Values estimated by a neural network for real and hypothetical materials.

N on S's site in Ga2S3 in Imm2 was studied in ML-r²SCAN with HSE06 band edges (remark: further charges may be stable), where its trap level E_t − E_v (0/-) equals 0.6 eV. Within ML-r²SCAN, Ti3CrGa5W in P4/mmm is found to have an estimated energy band gap of 0.0 eV. Within ML-r²SCAN, GaGe2Si4As in R3m is found to have a shear modulus μ of 60 GPa. Ru10Zn6TiO23F10 in P1 was studied in ML-r²SCAN (remark: without LO-TO splitting), where its highest phonon wavenumber at q = 0 (without LO–TO splitting) equals 749 cm⁻¹.